# Approximate values from a learned model for known or invented materials (not calculations)

K3La2AcSe6 [C2/m] by ML-r2SCAN+rVV10 -> electron effective mass 0.68 electron masses